Estimates, from a fitted model

# ML-estimated melting temperature T_m [kelvin]; ML-estimated Debye temperature [kelvin]
PTeBr₉: 390 115
V₅Ca: 1500 320
Lu26Pt8Sn9: 1900 205
ReKS₄: 870 170
Tc₂CoFe₂Al₂: 1600 470
P2S3 (space group Pccn): 590 229
SrSiAg₂Te₄ (space group I4̄, #82): 1100 152
Lu₂Nb₂GeO₁₀: 1900 427